Ta(110)/monolayer Sb2Te3 junction | ML-r2SCAN+rVV10 | work of separation without relaxation: 4.02 J m⁻²
(001) Zr36AlSi17C18 surface [Cm] | ML-DFT (r2SCAN) | surface energy σ: 1.93 J m⁻²
Co2MnSi(111) (Fm-3m)/Si(111) (Fd-3m) stack | ML-r2SCAN+rVV10 (remark: this method failed a lab check) | interface separation energy: 4.04 J m⁻²
Mo(111)/monolayer PtS2 junction | ML-r2SCAN+rVV10 | work of separation without relaxation: 4.37 J m⁻²
HfIrAuZn [I-4m2] | ML-DFT (r2SCAN) | intraband plasma frequency: 1.90 eV
Ca8Sc3GaSb4N16 [Pmmn], (001) surface | ML-r2SCAN+rVV10 | valence band maximum below the vacuum level: 3.88 eV
Ba2Al3Si5 [Pm], (201) surface | ML-DFT (r2SCAN) | surface energy σ: 0.70 J m⁻²
Ti(0001) on NaF(001) (rock salt structure) | ML-r2SCAN+rVV10 (remark: this method failed a lab check) | work of interfacial separation per unit area: 0.66 J m⁻²
C4H7GaO8 [Ibam], vacancy-mediated O self-diffusion, ion charge: -2, path: the easiest | ML-r2SCAN+U+rVV10 on a learned potential's paths | migration barrier: 0.84 eV
LaAl3Fe2Au23 [P-1] | ML-DFT (r2SCAN) | heat of formation: -0.18 eV per atom
Ba2LaAg5S6 [C2/m], (10-1) surface | ML-r2SCAN+rVV10 | surface energy σ: 0.61 J m⁻²
Mg2TiN3 [P-3m1] | ML-DFT (r2SCAN) | rigidity modulus: 120 GPa
CaSiN2 [Cmm2] | ML-r2SCANh (remark: without LO-TO splitting) | maximum zone-center phonon frequency (no LO-TO splitting): 1037 1/cm
Rb2TeS4 [R-3c] | ML-DFT (r2SCAN) | electronic contribution to the dielectric constant from r2SCAN: 5.02
Cu3Au(111) on TiO2(110) (rutile structure) | ML-r2SCAN+rVV10 with HSE06 band edges | Ec − EF at the interface: 0.50 eV
Sr3YSc2Ag3Se6S3 [Cmcm], at 300 K | ML-r2SCAN+rVV10 | kL (no isotope scattering): 1.09 W m⁻¹ K⁻¹
BaLiSc4AlGe7 [C2/c] | ML-DFT (r2SCAN) | incompressibility: 70 GPa
AgCd2ScS4 [I-42m] | ML-DFT (r2SCAN) | high-frequency dielectric constant: 5.58
BaNd2Cr2O7 [I4/mmm] | ML-hybrid DFT (HSE06) (remark: 4f levels left out) | estimated VBM–CBM gap: 3.75 eV
Ta9O21(PO4) [I-4], (120) face, from the bulk band edges | ML-DFT (r2SCAN) | valence band maximum below the vacuum level: 8.43 eV
amorphous In-Te-W-O (cation ratio In:Te:W = 46:38:16) | ML-DFT (r2SCAN) (remark: a learned potential made the glass) | dielectric constant κ (static): 16.7
Bi on ZnTe(001) | ML-DFT (r2SCAN) | specific interface energy γi: 0.56 J m⁻²
a-Ta0.9Pr0.1O2.4/4H-SiC gate stack | ML-r2SCAN with hybrid band edges (remark: a learned potential made the glass; this method failed a lab check; 4f levels left out) | CBO (Ta0.9Pr0.1O2.4 relative to 4H-SiC): 0.36 eV
amorphous In42Sn35Al15Zn8 oxide | ML-r2SCAN+rVV10 (remark: a learned potential made the glass) | Young modulus: 119 GPa